Surrogate-model predictions

ML-estimated HSE06 run on α-Al2O3, Al_O-C_Al pair finished: fixed-charge binding energy (q = -4) = 3.4 eV
estimated HSE06 run on monoclinic ZrO2, nearest-neighbour pair of substitutional Cl on the O site and the Ba-on-Zr substitution finished: binding energy when E_F lies at the host's own trapped hole's level = 0.6 eV
ML-estimated HSE06 run on 2H-WS2 (P63/mmc), F at an interstitial site and Mg substituting for W side by side finished: binding energy of the -4 complex = -1.01 eV
surrogate HSE06 run on wurtzite ZnO, V_O-Mn_i pair finished: binding energy (positive if they attract) (v_O(+2) + Mn_i(+1) → v_O–Mn_i(+3)) = -0.07 eV
estimated HSE06 run on anatase TiO2, nearest-neighbour configuration of an interstitial Mn atom and a single F interstitial finished: binding energy (positive if they attract) (F_i(-1) + Mn_i(+1) → F_i–Mn_i(0)) = 0.35 eV
ML-predicted HSE06 run on diamond cubic Si, Bi atom occupying a Si site next to a Fe_i interstitial finished: association energy for Bi_Si(+1) + Fe_i(+1) → Bi_Si–Fe_i(+2) = -0.37 eV
surrogate HSE06 run on bulk 2H-MoS2, Sn at a site normally held by Mo and Mn on the Mo sublattice on neighbouring sites finished: binding energy (positive if they attract) (Mn_Mo(0) + Sn_Mo(-1) → Mn_Mo–Sn_Mo(-1)) = 0.59 eV
ML-HSE06 run on zinc-blende InP (F-43m), 1NN complex of a single Ga atom replacing P with the S_P substitutional defect finished: complex binding energy with E_F at mid-gap = 0.26 eV
ML-HSE06 run on α-SnO, interstitial N atom directly beside substitutional Hf on the Sn site finished: charge-conserving binding energy for Hf_Sn(0) + N_i(-1) → Hf_Sn–N_i(-1) = 0.41 eV
ML-estimated HSE06 run on InGaZnO4 (P2/m), first-neighbour pair formed by the Ge_Ga substitutional defect and substitutional Re on the In site, an ordered alloy finished: reaction energy gain for Ge_Ga(+1) + Re_In(+4) → Ge_Ga–Re_In(+5) = -1.2 eV
ML-predicted HSE06 run on wurtzite GaN (P63mc), V_Ga-Li_i complex finished: complex binding energy for total charge -1 = 2.62 eV
surrogate HSE06 run on monoclinic HfO2, Ni interstitial directly beside Si substituting for Hf finished: binding energy of the +3 complex = 1.49 eV
surrogate HSE06 run on bixbyite In2O3, single Sc atom replacing In adjacent to Fe substituting for In finished: binding energy with the Fermi level at mid-gap = 0.04 eV
ML-estimated HSE06 run on 4H-SiC, complex of Ge substituting for Si and Be occupying one C site at nearest-neighbour separation finished: energy lowering upon pairing, Be_C(+1) + Ge_Si(0) → Be_C–Ge_Si(+1) = 0.48 eV
ML-estimated HSE06 run on B1 MgO, Nb at a site normally held by Mg as a nearest neighbour of Fe at an interstitial site finished: binding energy (positive if they attract) (Fermi level at the valence band's top) = -3.58 eV
ML-HSE06 run on zinc-blende GaSb, C on Sb's site next to Ga on Sb's site finished: binding energy (positive if they attract) (C_Sb(-1) + Ga_Sb(0) → C_Sb–Ga_Sb(-1)) = 0.08 eV